Estimates, from a fitted model

Each compound, then its ML-estimated bandgap [eV]
Tl2MoF6 2.1
KSnAsO5 3.9
rhombohedral LiIrO2 (#166) 2.0
SmCuTeSe 1.1
Ba3.88Eu0.12As2.6 0.8
Li0.5Zn0.32Ge1.68Ga0.5N3 3.4
ZrTl2CdS4 1.8
sodium pyrosilicate 5.4
SnS0.6Se0.4 1.0
Ag4GeBi2Se7 0.75
Cd0.5Zn0.26S0.5Se0.74 1.9
Cs0.95Rb0.05InSe2 2.7
orthorhombic O3S0.8W0.2 (#62) 4.3
monoclinic Ti2ZrO6 (#12) 3.4
CeGaS3 2.0
Ca0.48Ba7.52Al10B12O41 5.6
Ba3Ta1.2V0.8S8 1.4
Cd2GaAgTe4 1.2
RbY6GaSe2S9 2.4
CsPb0.85Sr0.15CO3F 4.2
Na2WS4 2.4
Cs4Hg(PbI4)3 1.8
SnSbBr5 2.4
HoV2BiO8 2.6